Calculated results with some random noise added

With approximate HSE06 hybrid DFT, we obtain for a vacancy–Zr defect pair (V_Al–Zr_Al) in AlN (remark: at or just beyond a band edge in HSE06) a (3-/2-) thermodynamic transition level above the valence band edge of 5.94 eV.
Calculations on a Si–Al defect pair (Si_Hf–Al_Hf) in HfO2 (space group Pca2_1, no. 29) with approximate HSE06 hybrid DFT yield a complex binding energy (Al_Hf^- + Si_Hf^0 -> (Al_Hf–Si_Hf)^-, energy released on pairing) of 0.57 eV.